ML estimates for known or invented materials (not calculations):

Task: estimate the ML-r2SCAN+rVV10 result for CaBr2 (P4/n) (at 300 K).
Answer: lattice thermal conductivity without isotope scattering 0.78 W/mK

Task: estimate the ML-r2SCAN+rVV10 result for amorphous Si16.3Nb10.1Al6.2O67.3 (remark: a learned potential made the glass).
Answer: ρ 2.97 g/cm3

Q: What does ML-r2SCAN+rVV10 give for the Pt2SbTe2 bilayer (remark: this method failed a lab check)?
A: The work of separation W_sep is 0.559 J m-2.

Q: What does an ML model of a dielectric-dependent hybrid with spin–orbit coupling give for β-In0.5Al0.5GaO3/β-In0.5Al1.5O3, coherently strained to (−201)-oriented β-Al1.25In0.25Ga0.5O3 (remark: this method failed a lab check)?
A: The valence-band offset (β-Al0.5In0.5GaO3 minus β-Al1.5In0.5O3) is 0.48 eV.